Estimated by a model fitted to DFT

estimated r2SCAN+rVV10 gives Im-3m W(111) on P6/mmm ZrB2(10-11) an ideal work of separation (W<sub>sep</sub>) of 3.88 J/m^2.
estimated r2SCAN+rVV10 predicts that Mo<sub>5</sub>Si<sub>3</sub>(100) on a rhombohedral Al<sub>2</sub>O<sub>3</sub>(01-12) substrate (remark: this method failed a lab check: work of separation) has an ideal work of separation (W<sub>sep</sub>) of 1.86 J/m^2.
estimated r2SCAN+rVV10 predicts that YRh<sub>2</sub>(100) on a K<sub>3</sub>AuO(100) substrate (remark: this method failed a lab check: work of separation) has an ideal work of separation (W<sub>sep</sub>) of 1.05 J/m^2.
estimated r2SCAN+rVV10 gives NbGa<sub>3</sub>(112) on a Nb<sub>3</sub>Pt(100) substrate an ideal work of separation (W<sub>sep</sub>) of 4.25 J/m^2.
estimated r2SCAN+rVV10 predicts that V<sub>3</sub>Sb(100) on a CoSi(100) substrate has an ideal work of separation (W<sub>sep</sub>) of 3.66 J/m^2.
estimated r2SCAN+rVV10 predicts that MnAl(001) on a Ga<sub>2</sub>AsP(100) [zincblende (110)] substrate (remark: this method failed a lab check: work of separation) has an ideal work of separation (W<sub>sep</sub>) of 2.36 J/m^2.
estimated r2SCAN+rVV10 gives HoS(100) on a Pt(110) substrate an ideal work of separation (W<sub>sep</sub>) of 3.14 J/m^2.
estimated r2SCAN+rVV10 predicts that Cr(110) on a B(11-20) substrate (remark: this method failed a lab check: work of separation) has an ideal work of separation (W<sub>sep</sub>) of 3.81 J/m^2.
estimated r2SCAN+rVV10 gives rhombohedral LaAlO<sub>3</sub>(11-20) on a Sr<sub>3</sub>BiN(110) substrate an ideal work of separation (W<sub>sep</sub>) of 1.02 J/m^2.
estimated r2SCAN+rVV10 gives PdCu<sub>3</sub>(110) on a Ge<sub>2</sub>ON<sub>2</sub>(110) substrate (remark: this method failed a lab check: work of separation) an ideal work of separation (W<sub>sep</sub>) of 2.01 J/m^2.
estimated r2SCAN+rVV10 gives CuAl(001) on an IrAs<sub>3</sub>(100) substrate (remark: this method failed a lab check: work of separation) an ideal work of separation (W<sub>sep</sub>) of 2.07 J/m^2.
estimated r2SCAN+rVV10 gives Ca<sub>3</sub>AsN(100) on a ZrSe<sub>3</sub>(001) substrate an ideal work of separation (W<sub>sep</sub>) of 0.97 J/m^2.
estimated r2SCAN+rVV10 gives TiGe<sub>2</sub>(111) on a TiB<sub>2</sub>(10-11) substrate an ideal work of separation (W<sub>sep</sub>) of 2.55 J/m^2.
estimated r2SCAN+rVV10 predicts that Fddd TiGe2(111) on Pm-3m YPt3(100) has an ideal work of separation (W<sub>sep</sub>) of 3.72 J/m^2.
estimated r2SCAN+rVV10 predicts that Si(100) on a FeGa<sub>3</sub>(001) substrate has an ideal work of separation (W<sub>sep</sub>) of 2.21 J/m^2.
estimated r2SCAN+rVV10 predicts that P42/mnm TaO2(101) on R-3m Sb2Te3(0001) (remark: this method failed a lab check: work of separation) has an ideal work of separation (W<sub>sep</sub>) of 0.75 J/m^2.
estimated r2SCAN+rVV10 gives Ni<sub>2</sub>B(101) with a Cd(0001) overlayer (remark: this method has passed no lab check, and failed one on pairs that react) a separation work of 2.48 J/m^2.
estimated r2SCAN+rVV10 predicts that P213 FeSi(100) on P-3m1 BaMg2As2(10-11) has an ideal work of separation (W<sub>sep</sub>) of 1.76 J/m^2.
estimated r2SCAN+rVV10 gives Pm-3n V3Ge(100) on Fd-3m NdPt2(100) an ideal work of separation (W<sub>sep</sub>) of 3.64 J/m^2.
estimated r2SCAN+rVV10 gives PtGe(001) on an OsSi(110) substrate (remark: this method failed a lab check: work of separation) an ideal work of separation (W<sub>sep</sub>) of 2.91 J/m^2.
estimated r2SCAN+rVV10 predicts that Fd-3m PrPt2(111) on Pnma YScO3(110) (remark: this method failed a lab check: work of separation) has an ideal work of separation (W<sub>sep</sub>) of 2.16 J/m^2.
estimated r2SCAN+rVV10 gives La<sub>2</sub>Hf<sub>2</sub>O<sub>7</sub>(110) on a Cu<sub>3</sub>TaSe<sub>4</sub>(110) substrate an ideal work of separation (W<sub>sep</sub>) of 0.68 J/m^2.
estimated r2SCAN+rVV10 gives Ta(110) on a TiIr<sub>3</sub>(110) substrate an ideal work of separation (W<sub>sep</sub>) of 6.44 J/m^2.
estimated r2SCAN+rVV10 predicts that monoclinic MoTe<sub>2</sub>(001) on a Rh(111) substrate has an ideal work of separation (W<sub>sep</sub>) of 1.76 J/m^2.